Neural-network predictions for possibly hypothetical materials

When SrZnGaPPd (C2/m, #12) is calculated with ML-DFT-r2SCAN, the interband ε2 (1.5 eV) is 14.0.